Estimates, from a fitted model

# ML-estimated incompressibility [GPa]; ML-estimated Youngs modulus [GPa]; ML-estimated highest phonon frequency [cm⁻¹]; ML-estimated shear modulus [GPa]
Ge2HoPt2: 147 79 251 28
Ge2NiO6Sr: 109 135 881 54
TeSeO5: 37.0 61 907 24
La2S4O11: 37.3 49.3 1114 19
CaMgTi2O6: 171 257 794 100
Mn4Ta2S9: 55 74 397 31
Pd3Bi2Te2: 65 49.8 179 17
Ni2.925Ca0.081Mg0.069Al1.9Si2.97Ge0.03O12: 194 270 994 110
V4CaK2O12: 41.3 56 998 22
RuCoBa2Se6: 51 50.0 263 19
Cs2SBr6: 13.5 17.8 305 7.0
TiNb0.92S0.08AlCr: 150 189 391 73
Ar0.8Na0.2: 4.49 6.2 252 2.5
Mn3Al2(GeO4)3: 172 208 877 80
HgS0.32Se0.68: 57 41.2 260 16
VO3: 51 80 1020 31